# Values estimated by a neural network for real and hypothetical materials

Q: What does ML-r2SCAN+rVV10 with HSE06 band edges give for substitutional Au on the Cd site (Au$_{\mathrm{Cd}}$) in CdZnSe$_{2}$ (I-42d) (remark: further charges may be stable)?
A: The acceptor level (-1/0) above E$_{v}$ is 0.86 eV.

Task: estimate the ML-r2SCAN result for a neutral Sc-site vacancy (V$_{\mathrm{Sc}}$) in ScGdO$_{3}$ (C2/c) (Sc-rich regime).
Answer: defect formation energy 13.63 eV

Task: estimate the ML-HSE06 result for Fe$_{6}$Mo$_{6}$Au$_{6}$CO$_{29}$ (P4/mmm).
Answer: predicted band gap 1.79 eV

Task: estimate the ML-r2SCAN result for a NbPt/a-Al$_{2}$O$_{3}$ gate stack, interfacial oxygen 2 nm⁻² (remark: a learned potential made the glass; this method failed a lab check).
Answer: effective workfunction Φ$_{eff}$ 4.49 eV

Task: estimate the ML-r2SCAN+rVV10 result for a-Si–Hf–O–N (23.1 at.% Si, 13.5 at.% Hf, 43.7 at.% O and 19.7 at.% N) (remark: a learned potential made the glass).
Answer: volumetric mass density 5.25 g/cc

Q: What does ML-HSE06 give for the (023) Cs$_{2}$Pb$_{4}$O$_{7}$ surface (P-1) (from the bulk band edges)?
A: The ionization potential (IP) is 5.08 eV.

Task: estimate the ML-RPBE result for the (210) SrPd surface (Pnma).
Answer: E$_{ads}$(H) from RPBE -0.31 eV

Q: What does ML-r2SCAN+rVV10 give for Zn(10-10)/GaTe monolayer?
A: The energy per unit area to separate the interface into unrelaxed slabs is 0.32 J/m^2.

Q: What does ML-r2SCAN+rVV10 give for Fe(110)/ZrS$_{3}$ monolayer?
A: The energy per unit area to separate the interface into unrelaxed slabs is 3.64 J/m^2.

Task: estimate the ML-r2SCAN result for Mn2Fe3Ge (I41/amd).
Answer: unscreened plasma frequency 2.68 eV

Task: estimate the ML-r2SCAN and PBEsol+U result for Ag$_{4}$FeSi$_{2}$S$_{7}$ (C2).
Answer: high-frequency dielectric constant ε$_{∞}$ 7.29

Q: What does ML-r2SCAN+rVV10 give for RuAl(110)/WS$_{2}$ monolayer?
A: The energy per unit area to separate the interface into unrelaxed slabs is 1.36 J/m^2.